Predictions of a model fitted to DFT for possibly hypothetical materials.

When I-42d AgAlTe2(101) on P63/mmc WSe2(0001) is calculated with ML-r2SCAN+rVV10 (remark: this method failed a lab check), the work of interfacial separation is 0.19 J/m2.

When tetragonal molybdenum disilicide (001)/orthorhombic Ba₂PdF₆(100) is calculated with ML-r2SCAN+rVV10 (remark: this method failed a lab check), the work of interfacial separation is 1.27 J/m2.

When cubic titanium nickel tin (110)/hcp lutetium(101̄1) is calculated with ML-r2SCAN+rVV10 (remark: this method failed a lab check), the work of interfacial separation is 3.23 J/m2.

When cubic rubidium iodide (110)/hexagonal lithium arsenide (101̄0) is calculated with ML-r2SCAN+rVV10 (remark: this method failed a lab check), the work of interfacial separation is 0.37 J/m2.